Estimated by a model fitted to DFT

o-HfO2 in Pca21, complex of a substitutional Nb impurity at the Hf site and a substitutional Si impurity at the Hf site (NbHf–SiHf) | estimated HSE06 (remark: shallow levels aren't counted) | (3+/2+) CTL above the VBM 0.34 eV